Estimates from a network trained on simulations for known or invented materials

ML-DFT (r2SCAN) run on Mo0.56Si0.44 glass (remark: a learned potential made the glass) finished: mass density (ρ) = 7.57 g cm⁻³
ML-DFT (r2SCAN) run on ordered PtGe0.5Si0.5 (R3), interchange of one Ge atom and one Pt atom, charge: 0 finished: formation energy of a pair of neighbouring anti-site defects = 1.77 eV
ML-r²SCAN on a learned potential's paths run on selenium monoxide (Fmm2), oxygen vacancy diffusion, path: the easiest finished: E_mig = 0.56 eV
ML-DFT (r2SCAN) run on Co3Pt on amorphous HfO2 (remark: a learned potential made the glass) finished: work of separation W_sep without relaxation = 1.90 J/m^2
ML-r²SCAN, quasi-harmonic to first order run on TaCoPd (Pnma) finished: direction-averaged linear expansion coefficient αL(300 K) computed with the r2SCAN functional = 8.7 10⁻⁶/K
ML-r²SCAN+rVV10 with HSE06 band edges run on monolayer HfSe2 on NbS2 (remark: this method failed a lab check) finished: n-type Schottky barrier height = 1.19 eV
ML-r²SCAN+rVV10 run on SnCa2P (Cmcm) finished: heat of formation = -1.00 eV/atom
ML-r²SCAN with HSE06 band edges run on GaAl3As4 (P-43m), Se on As's site (remark: further charges may be stable) finished: (+/0) CTL above the VBM = 1.90 eV